Calculated results with some random noise added

## h-BN (P63/mmc), complex of Be at a site normally held by B and Al substituting for B at nearest-neighbour separation
approximate HSE06 results
binding energy when E_F lies at mid-gap: 0.37 eV

## crystalline InGaZnO4, with Ga and Zn ordered in rows, one Al atom in place of a host Zn atom in the first coordination shell of the V_Zn defect
approximate HSE06 results
binding energy (positive if they attract) (Al_Zn(+1) + v_Zn(-2) → Al_Zn–v_Zn(-1)): 1.04 eV

## wurtzite AlN, C_N substitutional defect as a nearest neighbour of an extra H atom between lattice sites
approximate HSE06 results
remark: C_N–H_i(+4) may not be converged; C_N(+5) may not be converged
equilibrium binding energy at the valence band's top: -0.36 eV

## α-quartz SiO2, N_O substitutional defect in the first coordination shell of the P-on-Si substitution
approximate HSE06 results
binding energy when E_F lies at the valence band's top: -0.95 eV

## silicon, F interstitial beside a Sb_Si substitution
approximate HSE06 results
binding energy (positive if they attract) (Sb_Si(+1) + F_i(-1) → Sb_Si–F_i(0)): 1.04 eV

## m-ZrO2, Ca_Zr-Ga_Zr complex
approximate HSE06 results
remark: the host may rearrange around Ca_Zr–Ga_Zr(0); the host may rearrange around Ca_Zr(0)
complex binding energy for total charge 0: 1.56 eV

## 2H-MoS2, Cl_S-Ti_Mo pair
approximate HSE06 results
pair binding energy (Cl_S(+1) + Ti_Mo(-2) → Cl_S–Ti_Mo(-1)): 1.04 eV

## wurtzite GaN, one H atom in an interstitial position with one Sc atom in place of a host Ga atom as its nearest neighbour
approximate HSE06 results
binding energy at E_F = mid-gap: 0.81 eV

## α-Al2O3 (R-3c), interstitial H beside Cl on the O site
approximate HSE06 results
remark: the host may rearrange around Cl_O(-1)
Fermi-level-dependent binding energy at the conduction band's bottom: 0.5 eV

## bixbyite Y2O3, Al in place of one Y atom paired with a vacancy on the O site
approximate HSE06 results
binding energy (positive if they attract) (between neutral defects): 0.76 eV

## bixbyite In2O3, complex of interstitial O and interstitial O
approximate HSE06 results
binding energy of the complex formed via O_i(0) + O_i(+1) → O_i–O_i(+1): 0.43 eV

## monoclinic HfO2, Sn-on-Hf substitution paired with a single Ti atom replacing Hf at nearest-neighbour distance
approximate HSE06 results
complex binding energy, Sn_Hf(0) + Ti_Hf(0) → Sn_Hf–Ti_Hf(0): 0.07 eV

## zircon (ZrSiO4), nearest-neighbor pair of substitutional N on the O sublattice and La substituting for Zr
approximate HSE06 results
pair binding energy at total charge 0: 0.61 eV

## diamond-cubic Ge (Fd-3m), Bi substituting for Ge as a nearest neighbour of the As_Ge substitutional defect
approximate HSE06 results
binding energy, neutral complex from neutral partners: 0.76 eV

## HfZrO4 (Pc), complex of one H atom in an interstitial position and the Al_Zr substitutional defect at nearest-neighbour separation, an ordered alloy
approximate HSE06 results
binding energy of the -2 complex: 0.06 eV

## β-Ga2O3 (C2/m), Li substituting for Ga in the first coordination shell of a single Si atom replacing Ga
approximate HSE06 results
fixed-charge binding energy (q = -1): 1.37 eV

## β-Si3N4, Si occupying one N site immediately neighbouring the Si_N substitutional defect
approximate HSE06 results
binding energy (positive if they attract) (Si_N(+1) + Si_N(+1) → Si_N–Si_N(+2)): 0.01 eV

## 4H-SiC, P_C substitutional defect and the C interstitial side by side
approximate HSE06 results
fixed-charge binding energy for P_C(+1) + C_i(-2) → P_C–C_i(-1): 1.36 eV

## B4 ZnO, complex of the H_i defect and substitutional Cu on the Zn site at nearest-neighbour separation
approximate HSE06 results
charge-neutral pair binding energy: 1.02 eV

## rhombohedral perovskite LaAlO3, nitrogen substituting for oxygen paired with strontium on the lanthanum site
approximate HSE06 results
binding energy with the Fermi level at mid-gap: -0.15 eV

## zinc-blende ZnTe, N occupying one Te site next to one Al atom in place of a host Zn atom
approximate HSE06 results
binding energy in the neutral charge state: 2.85 eV

## zinc-blende GaAs, B_Ga substitution paired with a H_i interstitial
approximate HSE06 results
binding energy at E_F = mid-gap: 0.49 eV

## C (Fd-3m), substitutional Ge on the C sublattice next to a S_C substitution
approximate HSE06 results
binding energy of the neutral pair: -0.11 eV

## zinc-blende InP (F-43m), S_P-S_P complex
approximate HSE06 results
E_B (neutral): -0.08 eV